Output of a DFT surrogate for materials that may not exist (not calculations):

ML-DFT (r2SCAN) run on CuScPo2 in Pmmn finished: net spin moment = 0.000 Bohr magnetons per atom